According to ML-HSE06, on the structure from r²SCAN, monoclinic MgBeIn2As4 (P2_1) has a high-frequency dielectric constant (HSE06) of 10.9.
At the ML-r²SCAN+U+rVV10 level, V2Mo2Au5O10 (C2/c) shows a predicted band gap Eg of 0.00 eV.
According to ML-r2SCAN, CoUTe3 (C2/m) has a plasma frequency ωp of 1.22 eV.
At the ML-r²SCAN+rVV10 level, Al7Si16AsO48 (P1) shows a modulus of elasticity in shear of 40.3 GPa.
According to ML-r²SCAN+rVV10, melt-quenched amorphous SbTeSe (atomic ratio Sb:Te:Se = 41:13:46) (remark: a learned potential made the glass) has a Young's modulus of 19.6 GPa.
According to ML-r2SCAN, the (105) surface of tetragonal MgAg2Si2 (I4/mmm) has a work function φ of 4.37 eV.
According to an ML model of a dielectric-dependent hybrid + spin-orbit coupling, the BaxSr1−xZrO3 (x = 0.5)/LaAlxIn1−xO3 (x = 0.75) heterojunction (substrate: NdScO3(001)) (remark: this method failed a lab check) has a valence-band offset (first layer minus the second layer) of -0.42 eV.
According to ML-r2SCAN, rhombohedral YSiO (R-3m) has an effective mass of a hole (m*h) of 0.77 m₀.